Crystal  Symmetry  System  Method  Result
potassium gallium oxide (KGaO3)  P-3m1  -  ML-HSE06  predicted bandgap energy 4.15 eV
magnesium cadmium phosphide (Mg2CdP2)  I-42d  (110)-oriented surface  ML-r2SCAN  valence band maximum below the vacuum level 5.10 eV
P-421m AgYTe2(001) on Cc Cu2GeSe3(010)  -  -  ML-r2SCAN+rVV10 with HSE06 band edges  VBO (AgYTe2 − Cu2GeSe3) -0.08 eV
Ag1 Co1 O4 P1  Pnma  (100)-oriented surface  ML-r2SCAN+U+rVV10  E_surf 0.99 J m-2